ML-r²SCAN on a learned potential's paths gives Si vacancy diffusion in Ca2GeSi2 in C2/m, #12 (path: the easiest) a migration barrier E_m of 0.87 eV.
an ML model of the study of adsorption in HSE06 (starting from r²SCAN's structures) predicts that the Pt2Au4K(100) surface in I-4c2, #120 has an O adsorption energy (HSE06) of 1.64 eV.
ML-r²SCAN+rVV10 gives the Bi2ScCdK(11-1) surface in P21/m, #11 an ionization potential (IP) of 3.69 eV.
ML-r²SCAN with hybrid band edges predicts that an a-Ca0.8Zr0.2O1.2/1L-MoSe2 stack (remark: a learned potential made the glass; this method failed a lab check) has a conduction-band offset (insulator minus the semiconductor) of 2.96 eV.
ML-r2SCAN predicts that the Au_Cu + Cu_Au antisite pair in AuCu in P4/mmm, #123 (charge: 0) has a formation energy of a close antisite pair of 0.35 eV.
ML-HSE06 predicts that Ge at the P position in Sn10Mn9Mg15Ba6P30 in I-43m, #217 (remark: further charges may be stable) has an acceptor level (0/1−) above E_v of 0.31 eV.
ML-HSE06 predicts that SnLaRbBr6 in P-31c, #163 has a predicted energy gap of 4.30 eV.
ML-r²SCAN with HSE06 band edges gives the interface between Ni3Ge and InGaAs2(110) (remark: this method failed a lab check) a Schottky barrier height for electrons of -0.10 eV.
ML-r2SCAN predicts that RuV3TiY in P63/mmc, #194 has a plasma energy of 2.47 eV.
ML-r²SCAN+rVV10 predicts that CsNaHgS2 in Cmme has a formation energy from the elements of -1.01 eV per atom.
ML-r²SCAN with HSE06 band edges gives K on Sr's site in Sr4Th3O10 in I4/mmm (remark: further charges may be stable) an acceptor level (0/1−) above E_v of 0.87 eV.
ML-r²SCAN and r²SCAN+rVV10 predicts that Cd2SeS in P213, #198 has a static relative permittivity of 9.7.
ML-r²SCAN+rVV10 gives Hg2Al2TeS3 in C2 an isotope-pure κ_ph at T = 300 K, averaged over directions (BTE, r2SCAN) of 0.72 W/mK.
ML-r2SCAN predicts that Ru2Ni2H in R-3m, #166 has a formation energy from the elements of 0.11 eV per atom.
ML-r²SCAN with hybrid band edges gives an a-Sn0.6Al0.4O1.8/GaP stack (remark: a learned potential made the glass; this method failed a lab check) a conduction-band offset (insulator minus the semiconductor) of -0.92 eV.
ML-r²SCAN0 gives AlPa3Li2O10 in P-3m1, #164 a static relative permittivity of 20.3.